Estimates, from a fitted model

# ML-estimated highest phonon frequency [wavenumbers]
K2RuF6, 600